{"formula": "Sr2PdOsO6", "sg": "I4/m", "xc": "ML-r2SCAN+U", "plasma frequency ω_p [eV]": 1.72}
{"formula": "BaY2Si6", "sg": "P6/mmm", "xc": "ML-DFT-r2SCAN", "plasma frequency ω_p [eV]": 5.46}
{"formula": "Hf5Sn2SbTe10", "sg": "R-3m", "xc": "ML-r2SCAN+rVV10", "plasma frequency ω_p [eV]": 2.32}
{"formula": "ZnNiRhPd", "sg": "Pmmm", "xc": "ML-DFT-r2SCAN", "plasma frequency ω_p [eV]": 5.39}
{"formula": "SrMg2Sn3Au3", "sg": "P4/m", "xc": "ML-DFT-r2SCAN", "plasma frequency ω_p [eV]": 4.21}
{"formula": "Sc4N2P", "sg": "Cmcm", "xc": "ML-DFT-r2SCAN", "plasma frequency ω_p [eV]": 2.44}
{"formula": "Sc2Co3Zn", "sg": "P63/mmc", "xc": "ML-DFT-r2SCAN", "plasma frequency ω_p [eV]": 3.20}
{"formula": "Ba2Pt3Si5", "sg": "Ibam", "xc": "ML-DFT-r2SCAN", "plasma frequency ω_p [eV]": 3.07}
{"formula": "BaCaAgZn", "sg": "Amm2", "xc": "ML-DFT-r2SCAN", "plasma frequency ω_p [eV]": 3.50}
{"formula": "RbCrZrF2", "sg": "Pmm2", "xc": "ML-DFT-r2SCAN", "plasma frequency ω_p [eV]": 2.20}
{"formula": "MnPt5Sb", "sg": "P4/mmm", "xc": "ML-DFT-r2SCAN", "plasma frequency ω_p [eV]": 4.83}
{"formula": "Ru4Al3B2", "sg": "P4/mmm", "xc": "ML-DFT-r2SCAN", "plasma frequency ω_p [eV]": 3.69}